At the ML-r²SCAN+rVV10 level, tetragonal AlCdHgCuTe4 [No. 82] shows an energy change from FM to the most stable non-FM ordering of -6 meV per magnetic atom.